These calculated values have been blurred a little, so none is exact

With approximate HSE06, we obtain for germanium in place of one lanthanum atom in hexagonal La2O3 a transition level above valence band (-1/-3) of 4.14 eV. With approximate HSE06, we obtain for a single Zr atom replacing Hf and one Ta atom in place of a host Hf atom on neighbouring sites in monoclinic HfO2 (P21/c) a location of ε(+1/0) above the valence band edge of 4.44 eV.